Read every value below as a machine-learned estimate of what the stated method would give, not as a calculation or measurement. Some random noise has been added.

Note that the ML-predicted HSE06 binding energy E$_{b}$ (energy cost of separating the pair) for neutral pair from neutral constituents for interstitial Al next to interstitial Pt in CaF2 (Fm-3m) is about 1.47 eV.
For the Cu(111)/rutile-structured MgF₂(100) interface after the addition of a sheet density of 9.5e14 B atoms per cm² (remark: not checked against measurements), the ML-predicted r2SCAN relaxed work of separation (cost per unit area of detaching the film, with the impurity on the more favourable face) is 0.09 J/m².
ML-predicted r2SCAN+rVV10 predicts the work of separation (relaxed separated slabs minus the joined interface, per unit area, with the impurity on its preferred side) for Pd(111) on rock salt-structured TiN(110) with O at a coverage of 0.92 ML where the two meet (remark: this method has passed no lab check, and failed one on pairs that react) to be 0.8 J/m².
If ML-predicted HSE06 is used for a H–Zr defect pair (HSi–ZrSi) in zinc-blende Si0.5Ge0.5 (F-43m, ordered alloy phase), the resulting binding energy E_b (isolated defects minus complex) for neutral defects is 1.8 eV.
Property: separation energy per unit area (after relaxation, impurity kept on the side that minimizes the energy); system: Ag(111)/CuAl2-structured Ni₂B(112) with an amount of Zr equivalent to 1/4 ML between film and substrate (remark: not checked against measurements); ML-predicted r2SCAN value: 1.9 J/m².
Method: ML-predicted r2SCAN; property: best-site segregation energy; structure: the Cr_i defect at the buried interface of CoSi₂-covered Si(111) (remark: an idealized interface); value: -2.63 eV.
Estimated complex binding energy (isolated defects minus complex) for neutral defects for the F–Al complex (F_O–Al_i) in hexagonal La2O3 (P-3m1) (ML-predicted HSE06): -0.81 eV.
Within the ML-predicted r2SCAN approximation, the minimum segregation energy (interface minus semiconductor interior, at the most favourable site) for a single Se atom replacing Si at the plane of contact between ZrSi and Si(110) (remark: an idealized interface) takes the value -2.0 eV.
